Crystal, Space group, System, Functional, Result
Zr2Sc18FeCu15Ni6, I4mm, -, ML-r²SCAN, N(E_F) 0.7 per eV per atom
Mg3Fe12Pd8B6, No. 225, -, ML-r²SCAN+rVV10, cohesive energy (E_coh) 4.9 eV per atom
Cs2RbAg3Br6, No. 4, -, ML-r²SCAN with spin–orbit coupling, valence-band linear Rashba/Dresselhaus spin-splitting coefficient 0.093 eV Å
CaTiPt2Al, No. 119, -, ML-r²SCAN, lowest-energy plasmon 13 eV
TaMn2CrTe3S3, P21/c, at 300 K, ML-r²SCAN+rVV10, mode-heat-capacity-weighted average anharmonic linewidth as a percentage of frequency 1.7
Pu2Nb9S3Br11Cl13, No. 4, -, ML-r²SCAN+rVV10 shifted to the HSE06 gap, predicted absorption edge offset above E_g 0.02 eV
C14H14ClNO, No. 2, -, ML-r²SCAN with spin–orbit coupling, conduction-band spin splitting 0 meV
Ba6Ca3Si2Ge4Ir12, No. 44, -, ML-r²SCAN, net magnetization 0.01 T